Compound & Space group & Method & Result \\
\hline
NbNiRu & Pnma & ML-r2SCAN, quasi-harmonic to first order & r2SCAN-calculated average linear thermal expansivity at room temperature 8.0 ppm/K \\
Ir₅V₁₅Al₃Ti & Immm & ML-r2SCAN+rVV10, quasi-harmonic to first order & r2SCAN-calculated average linear thermal expansivity at room temperature 6.6 ppm/K \\
CePt₂S₆ & Pmn2₁ & ML-r2SCAN, quasi-harmonic to first order & r2SCAN-calculated average linear thermal expansivity at room temperature 8.2 ppm/K \\
La2Cu3Ge & Fmmm & ML-DFT (r2SCAN) & orientation-averaged linear expansion coefficient α(300 K) 12.7 ppm/K \\
Mo4N & Pm-3m & ML-DFT (r2SCAN) & orientation-averaged linear expansion coefficient α(300 K) 6.0 ppm/K \\
MgZnNiPtS4 & P42nm & ML-r2SCAN+rVV10, quasi-harmonic to first order & r2SCAN-calculated average linear thermal expansivity at room temperature 5.2 ppm/K \\
CuZr₂Si & Pnma & ML-r2SCAN, quasi-harmonic to first order & r2SCAN-calculated average linear thermal expansivity at room temperature 8.6 ppm/K \\
Tl2SrSe2 & R-3m & ML-r2SCAN+rVV10 & orientation-averaged linear expansion coefficient α(300 K) 18.1 ppm/K \\